Surrogate-model predictions

The B_Al-Mn_Al associate in aluminum nitride AlN was studied in ML-estimated HSE06, where its pair binding energy (energy released on pairing) for Fermi level at the valence band maximum equals -0.08 eV.
Within ML-predicted HSE06, the Sr_Si-Cr_i associate in Si is found to have a pair binding energy (energy released on pairing) for neutral defects of 1.66 eV.
The Be_Al-Fe_Al associate in alpha-Al2O3 in R-3c, rhombohedral was studied in ML-predicted HSE06 (remark: shallow levels aren't counted), where its transition level ε(+/0) measured from the VBM equals 1.04 eV.
Within ML-predicted HSE06, Hf migration by the vacancy mechanism in ZrO2 in P42/nmc (tetragonal, on Zr's site, paired with a vacancy of Zr, charge -4) is found to have a migration barrier of 3.43 eV.
Migration of the P_O–V_O pair in trigonal O2Si in P3_221, trigonal (α-quartz, +1 charge state) was studied in ML-estimated r2SCAN, where its migration barrier equals 3.98 eV.
Within surrogate HSE06, W on Hf's site next to interstitial O in HfO2 in Pca21 (remark: shallow levels aren't counted) is found to have a transition level ε(3-/5-) measured from the VBM of 5.3 eV.
C on N's site next to Na on Ga's site in wurtzite GaN in P63mc was studied in ML-HSE06, where its pair binding energy (energy released on pairing) for C_N (q = -1) + Na_Ga (q = -1) → (C_N–Na_Ga) (q = -2) equals 0.25 eV.
Within estimated HSE06, the Br_O-N_O associate in hexagonal La2O3 (remark: shallow levels aren't counted) is found to have a transition level ε(3+/2+) measured down from the CBM of 3.45 eV.
Co migration by the vacancy mechanism in SiC in F-43m (3C, on C's site, paired with a vacancy of C, charge +1) was studied in ML-estimated r2SCAN, where its migration barrier equals 5.76 eV.
As diffusing interstitially in tetragonal tin oxide SnO2 in P4_2/mnm, tetragonal (rutile, -1 charge state) was studied in surrogate r2SCAN, where its migration barrier equals 0.92 eV.
Within estimated HSE06, the C_Mg-F_O associate in magnesium oxide MgO is found to have a pair binding energy (energy released on pairing) for C_Mg (q = -2) + F_O (q = +1) → (C_Mg–F_O) (q = -1) of 2 eV.
The Au_Ge-H_i associate in Ge was studied in surrogate HSE06, where its pair binding energy (energy released on pairing) for neutral defects equals 1.47 eV.
The Ge_Si-Sb_Si associate in β-N4Si3 was studied in surrogate HSE06 (remark: shallow levels aren't counted), where its transition level ε(-/3-) measured from the VBM equals 4.98 eV.
The In_Zn-O_Zn associate in zinc oxide ZnO was studied in surrogate HSE06 (remark: shallow levels aren't counted), where its transition level ε(+/0) measured from the VBM equals 1.73 eV.
The Cd_Zn-Cl_Se associate in zinc selenide ZnSe was studied in estimated HSE06, where its pair binding energy (energy released on pairing) for Fermi level at the conduction band minimum equals 0.19 eV.
Within ML-HSE06, the Ca_Y-Co_i associate in cubic O3Y2 is found to have a pair binding energy (energy released on pairing) for Ca_Y (q = -1) + Co_i (q = +1) → (Ca_Y–Co_i) (q = 0) of 0.49 eV.
Within ML-predicted HSE06, the Ag_Ga-K_i associate in beta-Ga2O3 is found to have a pair binding energy (energy released on pairing) for Fermi level at the conduction band minimum of 1.27 eV.
The C_In-P_O associate in bixbyite In2O3 in Ia-3, cubic was studied in surrogate HSE06, where its pair binding energy (energy released on pairing) for neutral defects equals 3.08 eV.
The Re_Mo-Zn_Mo associate in 2H-MoS2 in P6_3/mmc, hexagonal was studied in surrogate HSE06, where its pair binding energy (energy released on pairing) for Re_Mo (q = 0) + Zn_Mo (q = -2) → (Re_Mo–Zn_Mo) (q = -2) equals 0.99 eV.
Within estimated HSE06, As diffusing interstitially in tetragonal GeO2 in P4_2/mnm, tetragonal (rutile, +1 charge state) is found to have a migration barrier of 0.79 eV.
The W_Sr-V_Sr associate in tetragonal O3SrTi in I4/mcm, tetragonal was studied in ML-estimated HSE06, where its pair binding energy (energy released on pairing) for Fermi level in the middle of the gap equals 0.6 eV.
Li on Cd's site next to Si on Cd's site in zinc-blende CdTe in F-43m was studied in ML-estimated HSE06, where its pair binding energy (energy released on pairing) for Fermi level in the middle of the gap equals 0.61 eV.
The K_Ga-Li_Ga associate in gallium arsenide GaAs was studied in ML-HSE06, where its pair binding energy (energy released on pairing) for K_Ga (q = -1) + Li_Ga (q = -2) → (K_Ga–Li_Ga) (q = -3) equals -0.07 eV.
Migration of the Li_Rh–V_Rh pair in Rh was studied in ML-estimated r2SCAN, where its migration barrier equals 1.43 eV.